CsCO7 in P2_12_12_1 was studied in ML-DFT-r2SCAN, where its total (electronic + ionic) dielectric constant equals 5.38.
Within ML-r2SCAN and r2SCAN+rVV10, CuHg2BS4 in I-4 is found to have a total (electronic + ionic) dielectric constant of 18.6.
Within ML-r2SCAN+U+rVV10 and HSE06, MnRuO4 in P2_1/c is found to have a total (electronic + ionic) dielectric constant of 24.1.
Na3VSe4 in P-42_1c was studied in ML-r2SCAN and r2SCAN+rVV10, where its total (electronic + ionic) dielectric constant equals 9.5.
VI2·2H2O in P-1 was studied in ML-r2SCAN+U and HSE06, where its total (electronic + ionic) dielectric constant equals 6.04.
Within ML-PBE0, RbScTi2O6 in R3 is found to have a total (electronic + ionic) dielectric constant of 20.6.
strontium titanium oxide in Pm-3m was studied in ML-HSEsol, where its total (electronic + ionic) dielectric constant equals 151.
Within ML-DFT-r2SCAN, MgSr7Se8 in F-43m is found to have a total (electronic + ionic) dielectric constant of 8.9.